ML estimates for real and hypothetical materials (not calculations):

ML-r2SCAN+rVV10 run on BaCu2SnSe3S (P1) finished: formation energy = -0.9 eV/atom